A fitted model's guesses for possibly hypothetical materials:

When Ba2Ni(FeO3)2 in #166 is calculated with ML-r2SCAN+U shifted to the HSE06 gap, the lowest photon energy with direct absorption coefficient α_dir ≥ 10 μm⁻¹ is 4.13 eV. We ran ML-r2SCAN shifted to the HSE06 gap + spin-orbit coupling on Li6I5Br in C2/m and found that its lowest photon energy with direct absorption coefficient α_dir ≥ 10 μm⁻¹ is 5.71 eV. We ran ML-r2SCAN+rVV10 shifted to the HSE06 gap on the silver cadmium chloride AgCd5Cl12 in #12 and found that its lowest photon energy with direct absorption coefficient α_dir ≥ 10 μm⁻¹ is 2.39 eV. When the francium rubidium chromium bromide Fr2RbCrBr6 in #225 is calculated with ML-r2SCAN+U+rVV10 shifted to the HSE06 gap, the lowest photon energy with direct absorption coefficient α_dir ≥ 10 μm⁻¹ is 3.92 eV.